Within ML-r2SCAN+rVV10, Rb3AtBr2 (space group No. 164) is found to have a predicted least direct gap of 3.5 eV.

Cs2NaMoI6 (cesium sodium molybdenum iodide) (space group No. 225) was studied in ML-HSE06, where its predicted least direct gap equals 2.5 eV.

Within ML-HSE06, C4H12Br2CoO4 (space group P21/c) is found to have a predicted least direct gap of 4.5 eV.

Within ML-r2SCAN+rVV10, SrCrO4 (strontium chromium oxide) (space group No. 65) is found to have a predicted least direct gap of 2.2 eV.